Estimates from a network trained on simulations for materials that may not exist (not simulated directly).

interface of β-(AlₓGa₁₋ₓ)₂O₃ (x = 0.75) with β-(AlₓGa₁₋ₓ)₂O₃ (x = 0.625), coherently strained to (−201)-oriented β-Ga₂O₃ by an ML model of a dielectric-dependent hybrid+SOC (remark: this method failed a lab check) → barrier height for holes going from the first layer to the second layer -0.09 eV
interface of PbTiₓGe₁₋ₓO₃ (x = 0.25) with LaₓBi₁₋ₓAlO₃ (x = 0.5), coherently strained to (001)-oriented KTa₀.₇₅Sb₀.₂₅O₃ by an ML model of a dielectric-dependent hybrid+SOC (remark: this method failed a lab check) → barrier height for holes going from the first layer to the second layer 0.68 eV
interface of LaAlₓGa₁₋ₓO₃ (x = 0.5) with LaAlO₃, coherently strained to (001)-oriented LaAlO₃ by an ML model of a dielectric-dependent hybrid+SOC (remark: this method failed a lab check) → barrier height for holes going from the first layer to the second layer 0.00 eV
SrHf0.5Ge0.5O3/YAl0.25In0.75O3 on La0.5Y0.5AlO3(001) by an ML model of a dielectric-dependent hybrid+SOC (remark: this method failed a lab check) → barrier height for holes going from the first layer to the second layer -0.71 eV
β-AlGaO3/β-Al0.75Ga1.25O3 on β-Al0.5Ga1.5O3(−201) by an ML model of a dielectric-dependent hybrid+SOC (remark: this method failed a lab check) → barrier height for holes going from the first layer to the second layer -0.07 eV
β-Al0.25In0.5Ga1.25O3/β-Al0.5In0.5GaO3 on β-Al0.5In0.25Ga1.25O3(−201) by an ML model of a dielectric-dependent hybrid+SOC (remark: this method failed a lab check) → barrier height for holes going from the first layer to the second layer -0.04 eV
NaNbO3/Ba0.5Sr0.5TiO3 on LSAT(001) by an ML model of a dielectric-dependent hybrid+SOC (remark: this method failed a lab check) → barrier height for holes going from the first layer to the second layer -0.50 eV
interface of KTaO₃ with NaNbO₃, coherently strained to (001)-oriented PbTiO₃ by an ML model of a dielectric-dependent hybrid+SOC (remark: this method failed a lab check) → barrier height for holes going from the first layer to the second layer -0.13 eV
interface of β-Al₀.₂₅In₀.₅Ga₁.₂₅O₃ with β-Ga₂O₃, coherently strained to (−201)-oriented β-Ga₂O₃ by an ML model of a dielectric-dependent hybrid+SOC (remark: this method failed a lab check) → barrier height for holes going from the first layer to the second layer 0.37 eV
β-Al0.75In0.25GaO3/β-Al1.5Ga0.5O3 on β-Ga2O3(001) by an ML model of a dielectric-dependent hybrid+SOC (remark: this method failed a lab check) → barrier height for holes going from the first layer to the second layer 0.25 eV
interface of LaScO₃ with KTaO₃, coherently strained to (001)-oriented LaAlO₃ by an ML model of a dielectric-dependent hybrid+SOC (remark: this method failed a lab check) → barrier height for holes going from the first layer to the second layer 0.40 eV
interface of BaₓSr₁₋ₓTiO₃ (x = 0.5) with Sr₀.₅Pb₀.₅Sn₀.₇₅Ti₀.₂₅O₃, coherently strained to (001)-oriented AgTaO₃ by an ML model of a dielectric-dependent hybrid+SOC (remark: this method failed a lab check) → barrier height for holes going from the first layer to the second layer -0.46 eV
interface of PbZrₓTi₁₋ₓO₃ (x = 0.75) with KTaO₃, coherently strained to (001)-oriented SrTiO₃ by an ML model of a dielectric-dependent hybrid+SOC (remark: this method failed a lab check) → barrier height for holes going from the first layer to the second layer 1.22 eV
interface of β-AlGaO₃ with β-AlInₓGa₁₋ₓO₃ (x = 0.5), coherently strained to (−201)-oriented β-Al₀.₅Ga₁.₅O₃ by an ML model of a dielectric-dependent hybrid+SOC (remark: this method failed a lab check) → barrier height for holes going from the first layer to the second layer -0.48 eV
interface of LaₓY₁₋ₓInO₃ (x = 0.5) with Ca₀.₅Pb₀.₅Sn₀.₅Ti₀.₅O₃, coherently strained to (001)-oriented PbHf₀.₇₅Ti₀.₂₅O₃ by an ML model of a dielectric-dependent hybrid+SOC (remark: this method failed a lab check) → barrier height for holes going from the first layer to the second layer -0.78 eV
interface of PbZrₓSn₁₋ₓO₃ (x = 0.25) with SrₓPb₁₋ₓZrO₃ (x = 0.5), coherently strained to (001)-oriented LaScO₃ by an ML model of a dielectric-dependent hybrid+SOC (remark: this method failed a lab check) → barrier height for holes going from the first layer to the second layer -0.34 eV
interface of β-AlGaO₃ with β-(AlₓGa₁₋ₓ)₂O₃ (x = 0.75), coherently strained to (001)-oriented β-In₀.₂₅Ga₁.₇₅O₃ by an ML model of a dielectric-dependent hybrid+SOC (remark: this method failed a lab check) → barrier height for holes going from the first layer to the second layer 0.19 eV
interface of KTaO₃ with LaAlₓY₁₋ₓO₃ (x = 0.25), coherently strained to (001)-oriented NaSbO₃ by an ML model of a dielectric-dependent hybrid+SOC (remark: this method failed a lab check) → barrier height for holes going from the first layer to the second layer -0.34 eV
interface of PbSnO₃ with LaYO₃, coherently strained to (001)-oriented PbTiO₃ by an ML model of a dielectric-dependent hybrid+SOC (remark: this method failed a lab check) → barrier height for holes going from the first layer to the second layer 0.44 eV
BiSc0.75In0.25O3/KTaO3 on BiSc0.75In0.25O3(001) by an ML model of a dielectric-dependent hybrid+SOC (remark: this method failed a lab check) → barrier height for holes going from the first layer to the second layer 0.72 eV
BiAl0.25Y0.75O3/Y0.5Bi0.5ScO3 on BaZr0.25Ti0.75O3(001) by an ML model of a dielectric-dependent hybrid+SOC (remark: this method failed a lab check) → barrier height for holes going from the first layer to the second layer 0.10 eV
interface of KNbO₃ with BaₓSr₁₋ₓTiO₃ (x = 0.5), coherently strained to (001)-oriented BaTi₀.₅Ge₀.₅O₃ by an ML model of a dielectric-dependent hybrid+SOC (remark: this method failed a lab check) → barrier height for holes going from the first layer to the second layer -0.21 eV
interface of β-Al₁.₅In₀.₂₅Ga₀.₂₅O₃ with β-(AlₓGa₁₋ₓ)₂O₃ (x = 0.375), coherently strained to (−201)-oriented β-Al₀.₅Ga₁.₅O₃ by an ML model of a dielectric-dependent hybrid+SOC (remark: this method failed a lab check) → barrier height for holes going from the first layer to the second layer -0.01 eV
La0.5Y0.5Al0.25Ga0.75O3/CaHf0.75Ge0.25O3 on BiAl0.75Sc0.25O3(001) by an ML model of a dielectric-dependent hybrid+SOC (remark: this method failed a lab check) → barrier height for holes going from the first layer to the second layer 0.22 eV
interface of β-AlGaO₃ with β-(AlₓIn₁₋ₓ)₂O₃ (x = 0.75), coherently strained to (010)-oriented β-Ga₂O₃ by an ML model of a dielectric-dependent hybrid+SOC (remark: this method failed a lab check) → barrier height for holes going from the first layer to the second layer 0.24 eV
Sr0.5Ca0.5TiO3/NaSbO3 on NaNbO3(001) by an ML model of a dielectric-dependent hybrid+SOC (remark: this method failed a lab check) → barrier height for holes going from the first layer to the second layer 1.11 eV
Sr0.5Pb0.5SnO3/LaLu0.75Y0.25O3 on NdScO3(001) by an ML model of a dielectric-dependent hybrid+SOC (remark: this method failed a lab check) → barrier height for holes going from the first layer to the second layer -0.04 eV
interface of SrSnO₃ with SrZrₓHf₁₋ₓO₃ (x = 0.75), coherently strained to (001)-oriented KTa₀.₂₅Nb₀.₇₅O₃ by an ML model of a dielectric-dependent hybrid+SOC (remark: this method failed a lab check) → barrier height for holes going from the first layer to the second layer -0.23 eV
interface of KNbO₃ with BaSnO₃, coherently strained to (001)-oriented KTaO₃ by an ML model of a dielectric-dependent hybrid+SOC (remark: this method failed a lab check) → barrier height for holes going from the first layer to the second layer 0.54 eV
BaSnO3/YInO3 on PrScO3(001) by an ML model of a dielectric-dependent hybrid+SOC (remark: this method failed a lab check) → barrier height for holes going from the first layer to the second layer -0.78 eV
interface of BaHfₓTi₁₋ₓO₃ (x = 0.25) with KNbO₃, coherently strained to (001)-oriented Ba₀.₅Pb₀.₅SnO₃ by an ML model of a dielectric-dependent hybrid+SOC (remark: this method failed a lab check) → barrier height for holes going from the first layer to the second layer -0.18 eV
interface of PbTiO₃ with PbSnO₃, coherently strained to (001)-oriented SrTiO₃ by an ML model of a dielectric-dependent hybrid+SOC (remark: this method failed a lab check) → barrier height for holes going from the first layer to the second layer 0.59 eV